Surrogate-model predictions for real and hypothetical materials (not first-principles results).

Q: What does ML-r2SCAN+rVV10 give for monoclinic PbLuIn<sub>2</sub>Zn<sub>4</sub> (No. 10)?
A: The transverse speed of sound is 1.65 km/s.

Q: What does ML-r2SCAN give for Sc12Zn3Co2Pd3 (P21/c)?
A: The transverse speed of sound is 2.37 km/s.

Task: estimate the ML-r2SCAN result for cubic GeCd (No. 221).
Answer: transverse speed of sound 1.153 km/s

Task: estimate the ML-r2SCAN result for tetragonal La<sub>2</sub>Na<sub>2</sub>O<sub>2</sub>TeS (No. 99).
Answer: transverse speed of sound 2.47 km/s

Task: estimate the ML-r2SCAN result for tetragonal YRhAsN (No. 129).
Answer: transverse speed of sound 3.15 km/s

Task: estimate the ML-r2SCAN result for trigonal NaLi<sub>5</sub>Zn<sub>3</sub>Se<sub>3</sub>S<sub>3</sub> (No. 157).
Answer: transverse speed of sound 2.73 km/s

Task: estimate the ML-r2SCAN+U result for monoclinic SrCaUMnO<sub>6</sub> (No. 15).
Answer: transverse speed of sound 2.81 km/s

Task: estimate the ML-r2SCAN+rVV10 result for monoclinic NH<sub>4</sub>Li(H<sub>2</sub>AsO<sub>4</sub>)<sub>2</sub> (No. 14).
Answer: transverse speed of sound 2.41 km/s

Task: estimate the ML-r2SCAN result for orthorhombic Co<sub>2</sub>Ni (No. 63).
Answer: transverse speed of sound 3.30 km/s

Q: What does ML-r2SCAN give for tetragonal Y<sub>2</sub>Al<sub>3</sub>Ga<sub>3</sub>S<sub>12</sub> (No. 79)?
A: The transverse speed of sound is 3.05 km/s.

Q: What does ML-r2SCAN give for Zr3Rh2Ir (Cmce)?
A: The transverse speed of sound is 1.81 km/s.

Task: estimate the ML-r2SCAN result for tetragonal CrFe<sub>9</sub>Si<sub>2</sub> (No. 123).
Answer: transverse speed of sound 3.11 km/s

Q: What does ML-r2SCAN give for orthorhombic Zr<sub>24</sub>Nb<sub>14</sub>Fe<sub>3</sub>Ru<sub>3</sub> (No. 21)?
A: The transverse speed of sound is 2.15 km/s.

Task: estimate the ML-r2SCAN result for NbRuSi (Pnma).
Answer: transverse speed of sound 3.62 km/s

Task: estimate the ML-r2SCAN result for Cu2RbF6 (P21/c).
Answer: transverse speed of sound 2.24 km/s

Task: estimate the ML-r2SCAN result for tetragonal Sr<sub>2</sub>BaGe<sub>2</sub>O<sub>7</sub> (No. 113).
Answer: transverse speed of sound 2.73 km/s

Task: estimate the ML-r2SCAN result for orthorhombic La<sub>2</sub>Y<sub>6</sub>Fe<sub>7</sub>Pt<sub>21</sub> (No. 71).
Answer: transverse speed of sound 2.04 km/s

Q: What does ML-r2SCAN give for orthorhombic La<sub>16</sub>Mg<sub>3</sub>V<sub>6</sub>Pd<sub>8</sub> (No. 35)?
A: The transverse speed of sound is 1.69 km/s.

Task: estimate the ML-r2SCAN result for tetragonal La<sub>4</sub>HfCu<sub>5</sub> (No. 123).
Answer: transverse speed of sound 1.74 km/s

Task: estimate the ML-r2SCAN result for tetragonal Ta<sub>2</sub>CaRh (No. 123).
Answer: transverse speed of sound 2.14 km/s

Task: estimate the ML-r2SCAN result for tetragonal LuZnAsO (No. 129).
Answer: transverse speed of sound 2.15 km/s

Task: estimate the ML-r2SCAN result for cubic TaAuGe (No. 216).
Answer: transverse speed of sound 1.58 km/s

Q: What does ML-r2SCAN give for tetragonal Sc<sub>2</sub>MgAu<sub>4</sub>In<sub>3</sub> (No. 115)?
A: The transverse speed of sound is 1.57 km/s.

Q: What does ML-r2SCAN give for trigonal Ca<sub>2</sub>Sc<sub>8</sub>In<sub>4</sub>Pd<sub>13</sub>Pt (No. 156)?
A: The transverse speed of sound is 2.03 km/s.

Task: estimate the ML-r2SCAN result for hexagonal V<sub>4</sub>GaN<sub>2</sub>S (No. 187).
Answer: transverse speed of sound 4.16 km/s

Q: What does ML-r2SCAN give for rhombohedral Zr<sub>5</sub>Ga<sub>2</sub>C<sub>3</sub> (No. 166)?
A: The transverse speed of sound is 4.06 km/s.

Task: estimate the ML-r2SCAN result for cubic Y<sub>12</sub>Co<sub>6</sub>I (No. 204).
Answer: transverse speed of sound 2.21 km/s

Q: What does ML-r2SCAN give for orthorhombic Dy<sub>6</sub>Fe<sub>6</sub>Si<sub>6</sub>WC<sub>4</sub> (No. 63)?
A: The transverse speed of sound is 3.15 km/s.

Task: estimate the ML-r2SCAN+rVV10 result for monoclinic strontium triarsenide (No. 5).
Answer: transverse speed of sound 2.12 km/s

Q: What does ML-r2SCAN+rVV10 give for V2RhSeS2 (P3m1)?
A: The transverse speed of sound is 2.65 km/s.

Task: estimate the ML-r2SCAN result for tetragonal Ca<sub>2</sub>ScIr<sub>4</sub>Pd<sub>3</sub> (No. 115).
Answer: transverse speed of sound 2.22 km/s

Q: What does ML-r2SCAN give for tetragonal HfTiPt<sub>2</sub>Cu<sub>2</sub>Al<sub>2</sub> (No. 115)?
A: The transverse speed of sound is 1.97 km/s.